Estimates, from a fitted model

Columns: ML-estimated bulk modulus [GPa]; ML-estimated shear modulus [gigapascals]; ML-estimated microhardness [gigapascals]
PrO0.05Br2.95 is 30 14 0.84
Al2Sn2O7 is 220 110 14.2
Zn2BiO5 is 130 46 5.3
YCu0.98Ni0.02 is 71 34 2.08
Zn0.1Mg2.9Sb0.995Bi0.995Te0.01 is 44 15 0.68
TeCl is 16 7.9 0.70
Zn(BrO3)2 [P21] is 20 15 2.47
Ba2Gd(SO2)4 [Cmmm] is 56 25 3.60
HfB2C2 is 190 150 9.4
Cd0.4Pb0.6F2 is 68 25 1.33
Zn2Ge6Pd9Se26 is 31 15 2.31
Ca2Ho2NbFeO9 is 150 71 7.8
Cr0.15In5.85S7 is 45 19 1.69
Fe6S5 is 80 46 3.33
Na2TeI6 is 14 6.4 0.68
Hf3CrFe8 is 180 80 9.8